ML estimates for real and hypothetical materials (not first-principles results)

formula & space group & case & theory & remark & result \\
\hline
tetragonal ordered Mg$_{0.5}$Cd$_{0.5}$SnAs$_2$ & I-4, no. 82 & Mn interstitial & an ML model of the study of a defect (r2SCAN+rVV10, against HSE06's band edges) & further charges may be stable & energy of formation of the defect with the Fermi energy at the gap centre, in the growth limit that favours it 1.09 eV \\
orthorhombic barium palladium sulfide BaPdS$_2$ & Cmcm, no. 63 & K-for-Ba substitution, under the most favorable growth conditions for the defect & ML-r2SCAN+rVV10 with HSE06 band edges & further charges may be stable & energy of defect formation with the Fermi level at the gap centre 0.38 eV \\